Ga3IrH6 [#62]
functional: ML-hybrid DFT (HSE06)
electronic contribution to the dielectric constant: 6.80

LiGaSi2As4 [#82]
functional: ML-DFT (r2SCAN)
r2SCAN high-frequency relative permittivity: 10.4

NiMgO2 [#1]
functional: ML-DFT (r2SCAN)
r2SCAN high-frequency relative permittivity: 4.25

CuAs2Cl6F6 [#2]
functional: ML-hybrid DFT (HSE06)
electronic contribution to the dielectric constant: 2.54

CsZn2(AlO3)Cl2 [#155]
functional: ML-DFT (r2SCAN)
electronic contribution to the dielectric constant: 2.51

Mg2Al3GaGe2N8 [P-1]
functional: ML-r²SCANh
electronic contribution to the dielectric constant: 4.40

Y4Bi2S9 [I-42d]
functional: ML-hybrid DFT (HSE06)
electronic contribution to the dielectric constant: 8.5

SrSi(PO4)2 [P21/m]
functional: ML-hybrid DFT (HSE06)
electronic contribution to the dielectric constant: 2.63